Machine-learning estimates, not calculations

Al (110) [Fm-3m] on a Sr2Ge (001) [Pnma] substrate was studied in estimated r²SCAN+rVV10 (remark: this method failed a lab check: work of separation), where its ideal work of separation (W_sep) equals 1.17 J/m^2.

Within estimated r²SCAN+rVV10, Zr3Te (110) [I-4] on a GaN (110) [F-43m] substrate (remark: this method failed a lab check: work of separation) is found to have an ideal work of separation (W_sep) of 3.45 J/m^2.